Approximate values from a learned model for possibly hypothetical materials (not calculations).

ML-r2SCAN with hybrid band edges run on amorphous Hf0.6La0.4O1.8 on monolayer WS2 (remark: a learned potential made the glass; this method failed a lab check) finished: conduction-band edge of the insulator above that of the semiconductor = 2.88 eV
ML-r2SCAN with hybrid band edges run on a-Pr0.7Nb0.3O1.8/GaN gate stack (remark: a learned potential made the glass; this method failed a lab check; 4f levels left out) finished: conduction-band edge of the insulator above that of the semiconductor = 1.47 eV